| Crystal | Space group | Functional | Colour CIELAB (L*) |
|---|---|---|---|
| AgNi5Zn6 | No. 65 | ML-r²SCAN | 78.9 |
| BaCu2Ga | No. 8 | ML-r²SCAN | 79.6 |
| AgCaGe2 | No. 123 | ML-r²SCAN | 85.9 |
| Mg3Pd4Y2 | No. 64 | ML-r²SCAN | 80.6 |
| IrLaSc | No. 198 | ML-r²SCAN | 75.2 |
| Ca3Pt3Zn | Cmcm | ML-r²SCAN | 73.0 |
| Co15Hf4Th6 | No. 65 | ML-r²SCAN | 80.4 |
| Au4B8Ru3Si16Zn2 | No. 12 | ML-r²SCAN | 74.3 |
| BiLaPd2 | No. 59 | ML-r²SCAN | 72.8 |
| Ba2Fe4Rh3Zn | No. 65 | ML-r²SCAN | 77.0 |
| AuFPd16 | No. 164 | ML-r²SCAN | 84.7 |
| CaPdPtSi2 | I-4m2 | ML-r²SCAN | 80.6 |
| ordered Zr0.5Ti0.5Al | No. 123 | ML-r²SCAN | 75.2 |
| AuB3Ga6 | No. 1 | ML-r²SCAN | 82.4 |
| La2PdSe2 | No. 12 | ML-r²SCAN | 60.3 |
| In3Rh2Sn7 | No. 65 | ML-r²SCAN | 85.4 |